In19Sb38Te43 glass (at.%) / ML-r2SCAN with HSE06's shift (remark: a learned potential made the glass; this method failed a lab check) / predicted Eg (Tauc): 0.37 eV
(B2O3)0.818(TiO2)0.182 glass / ML-r2SCAN with HSE06's shift (remark: a learned potential made the glass; this method failed a lab check) / predicted Eg (Tauc): 5.14 eV